amorphous Si65N29Mo6 by ML-r²SCAN (remark: a learned potential made the glass; the modulus is about 15% above a fully relaxed glass's) → E-modulus 117 GPa